ML estimates (not first-principles results):

Sr2Zn2GaSi (Fmmm), strontium diffusing interstitially, path: the easiest by ML-r²SCAN on a learned potential's paths => diffusion barrier 0.5 eV
Ba2AgMn (P21/m) by ML-r²SCAN => estimated bandgap energy 0.0 eV
Zn2Te2As3P (C2), P vacancy, in the growth that favours it most by ML-r²SCAN+rVV10 with HSE06 band edges (remark: further charges may be stable) => formation energy with the Fermi level at midgap 1.4 eV
Pm-3m BaZrO3(110) on Pnma SrZnO2(101) by ML-r²SCAN+rVV10 with HSE06 band edges => valence band offset of BaZrO3 with respect to SrZnO2 -0.5 eV